Source of all values: a machine-learned model estimating the named method's output, not calculations or measurements. Some random noise has been added.

The surrogate r²SCAN+rVV10 number for the work of adhesion (energy per area to part the interface into relaxed surfaces, leaving the impurity where the energy is lower) of the Rh (001)/MgGa2O4 (001) stack with Cl at 2.9 atoms per nm² between the layers (remark: this method failed a lab check: a work of adhesion's change between two substrates) is about 0.4 J m⁻².
The table lists the surrogate r²SCAN relaxed work of separation (impurity left on the energetically preferred surface) for the interface between Ni (001) and β-gallia-type Ga2O3 (010) containing 12.4 N atoms per square nanometre (remark: not checked against measurements) as 0.2 J m⁻².
The table lists the surrogate r²SCAN work of separation for HfGeO4 (001) covered first with 1.1e15 S atoms per square centimetre and then with Au (001) (remark: not checked against measurements) as 0.0 J m⁻².
The work of adhesion (energy per area to part the interface into relaxed surfaces, leaving the impurity where the energy is lower) that surrogate r²SCAN+rVV10 assigns to NiAl (110) deposited over H impurities at 2.7e14 cm⁻² on baddeleyite-type HfO2 (111) (remark: this method failed a lab check: a work of adhesion's change between two substrates) is about 0.9 J m⁻².
The surrogate r²SCAN+rVV10 work of separation (relaxed separated slabs minus the joined interface, per unit area, with the impurity on its preferred side) for a layer of NiAl (110) on a substrate of N-ended Ta2N (-12-11) with N at a coverage of 0.44 ML sandwiched between them (remark: this method has passed no lab check, and failed one on pairs that react) is about 2.52 J m⁻².
Surrogate r²SCAN relaxed separation energy per unit area for CuPd (110) on PdCoO2 (01-12) with an amount of B equivalent to 0.75 ML where the two meet (remark: not checked against measurements): about 2.36 J m⁻².
Evaluating the interfacial work of separation (both surfaces relaxed, impurity retained by the one that binds it more strongly) for an interface holding F at an areal density of 11.3 nm^-2 between In (101) and NaF (001) (remark: this method failed a lab check: a work of adhesion's change between two substrates) with surrogate r²SCAN+rVV10 gives 0.56 J m⁻².
As for Co (0001) bonded to CaF2 (111) with Cl at a coverage of 1/3 ML in between (remark: this method failed a lab check: a work of adhesion's change between two substrates), the work of separation (relaxed separated slabs minus the joined interface, per unit area, with the impurity on its preferred side) with surrogate r²SCAN+rVV10 comes out at about 0.21 J m⁻².
Q: What is the surrogate r²SCAN work of separation (relaxed, with the impurity staying on whichever surface gives the lower energy) for Fe (110)/La-ended La2SiO5 (010) with O at an areal density of 6.5 nm^-2 between film and substrate (remark: not checked against measurements)? A: about 0.8 J m⁻².
The work of separation after relaxation obtained with surrogate r²SCAN for a layer of Nb (110) on a substrate of NbB (111) with Ti at 4.9 atoms per nm² sandwiched between them (remark: not checked against measurements) is 3.3 J m⁻².
This section concerns the Fe (110)-on-Ni2Si (210) interface carrying H at a dose of 4.8e14 cm^-2 (remark: this method has passed no lab check, and failed one on pairs that react), whose relaxed interfacial work of separation in surrogate r²SCAN+rVV10 is 3.9 J m⁻².
